Sn2O3Se (Pcca), (010) surface plane; ML-r²SCAN; ionization energy: 6.54 eV
BaZn2(AsO4)2 (P21/c), nitrogen replacing oxygen (NO); ML-r2SCAN with HSE06 band edges (remark: further charges may be stable); trap level Et − Ev (1+/0): 1.14 eV
CoI3O8 (C2/c); ML-HSE06; predicted energy gap: 3.51 eV
a-Pb0.6Ca0.4O1.6/GaN interface; ML-r2SCAN with hybrid band edges (remark: a learned potential made the glass; this method failed a lab check); conduction band offset Ec(insulator) − Ec(semiconductor): 0.13 eV
FeNiP6 (Pna21); ML-HSE06; enthalpy of formation: -0.40 eV/atom
non-crystalline SiO2–Na2O–B2O3 (68.4 mol% SiO2, 16.4 mol% Na2O, 15.1 mol% B2O3); ML-r2SCAN+rVV10 (remark: a learned potential made the glass); ΔEf: -2.75 eV/atom
intermetallic Nb2Mn3Fe (P63/mmc); ML-r²SCAN; ρ(300 K): 104 uOhm cm
β-AlInxGa1−xO3 (x = 0.25)/β-Al0.75In0.5Ga0.75O3, pseudomorphic on β-Al0.75In0.25GaO3(001); an ML model of a dielectric-dependent hybrid with spin–orbit coupling (remark: this method failed a lab check); valence band offset Ev(first layer) − Ev(second layer): -0.26 eV
non-crystalline Zr0.5La0.24Al0.18Si0.08O1.49N0.2; ML-r²SCAN (remark: a learned potential made the glass); dielectric constant κ (static): 20.7
SrLaGaGe (Amm2), (111) surface; ML-PBEsol; E_surf: 0.77 J m-2
Au(Al) alloy at 750 K; ML-r²SCAN; intergranular segregation free energy: -0.28 eV
ZrSiTe–h-BN monolayer interface; ML-r2SCAN+rVV10 with HSE06 band edges (remark: this method failed a lab check); Schottky barrier height for electrons: 3.74 eV
LaCdAsTe (P-3m1), La on Cd's site, in the growth that favours it most; ML-r2SCAN+rVV10 with HSE06 band edges (remark: further charges may be stable); formation energy (EF = Eg/2): 1.34 eV
CdP2 (100)/tetragonal HfO2 (001); ML-r2SCAN+rVV10 with HSE06 band edges; valence band offset Ev(film) − Ev(substrate): 3.63 eV
potassium iron bromide KFeBr3 (Pnma); ML-HSE06; electronic dielectric constant: 3.45
YAuOSe (P4/nmm); ML-r2SCANh (remark: without LO-TO splitting); top zone-centre optical mode: 504 cm⁻¹
cesium mercury chloride Cs2HgCl4 (Pnma); ML-r2SCAN+rVV10; valence-band hole effective mass: 2.54 m_e
calcium aluminum silicide CaAl2Si2 (P-3m1); ML-r²SCAN; predicted energy gap: 0.00 eV
Pb(111) on Ta-ended Ta2B(001) (CuAl2 structure); ML-r2SCAN+rVV10 (remark: this method failed a lab check); separation work: 2.56 J m-2
barium nickel oxide Ba3Ni2O5 (C2); ML-r2SCAN+U; valence-band hole effective mass: 7.6 m_e
Cu3NbO3Se (R3m); ML-r2SCAN+rVV10; valence-band hole effective mass: 1.64 m_e
Cd (0001)/wurtzite-type GaN (10−10) stack; ML-r2SCAN+rVV10 with HSE06 band edges; Schottky barrier height for electrons: 1.21 eV
wurtz-kesterite Ag2CdSnS4, lithium replacing cadmium (LiCd), growth conditions giving the lowest defect formation energy; ML-r2SCAN+rVV10 with HSE06 band edges (remark: further charges may be stable); formation energy (EF = Eg/2): 0.33 eV
La2Mg18Ag13Sn3Ru (P1); ML-r²SCAN; enthalpy of formation: -0.23 eV/atom
intermetallic SrAgZnFe2 (I-4m2); ML-r²SCAN; B0: 63 GPa
Pt(V) alloy at 700 K; ML-r²SCAN; intergranular segregation free energy: 0.01 eV
AlAs1−xSbx (x = 0.875)/In0.75Ga0.25As0.375P0.625, pseudomorphic on GaSb(001); ML-HSE06 with spin–orbit coupling (remark: this method failed a lab check); conduction band offset Ec(second layer) − Ec(first layer): -1.07 eV
intermetallic Sr2NiCuSn4 (Amm2); ML-r²SCAN; plasma energy: 4.28 eV
InxGa1−xSb (x = 0.625)/In0.4375Al0.4375Ga0.125Sb, pseudomorphic on InAs(001); ML-HSE06 with spin–orbit coupling (remark: this method failed a lab check); conduction band offset Ec(second layer) − Ec(first layer): 0.47 eV
cadmium molybdenum palladium oxide CdMo12PdO36 (Cm), (010) surface plane, from the bulk band edges; ML-r2SCAN+U; ionization energy: 7.22 eV
a-ZrO2 covered by Ba3Zr; ML-r²SCAN (remark: a learned potential made the glass; this method failed a lab check); gate electrode EWF: 3.55 eV
amorphous Si0.6Pr0.4O1.8 on 3C-SiC; ML-r2SCAN with hybrid band edges (remark: a learned potential made the glass; this method failed a lab check; 4f levels left out); conduction band offset Ec(insulator) − Ec(semiconductor): 3.32 eV